Machine-learning estimates for materials that may not exist (not first-principles results)

When amorphous Y80As20 oxide is calculated with ML-HSE06 (remark: a learned potential made the glass), the estimated E_gap (incl. tail states) is 4.74 eV.
When glassy Se-Si-Ga-As (30 at.% Si, 19 at.% Ga and 10 at.% As, balance Se) is calculated with ML-HSE06 (remark: a learned potential made the glass), the estimated bandgap energy with band tails omitted is 2.27 eV.
We ran ML-r2SCAN+D3 on glassy S-Si-Te-Ga (22 at.% Si, 11 at.% Te and 4 at.% Ga, balance S) (remark: a learned potential made the glass) and found that its estimated bandgap energy with band tails omitted is 1.96 eV.
We ran ML-HSE06 on glassy Te-Ge-Se (41 at.% Ge and 13 at.% Se, balance Te) (remark: a learned potential made the glass) and found that its estimated bandgap energy with band tails omitted is 1.31 eV.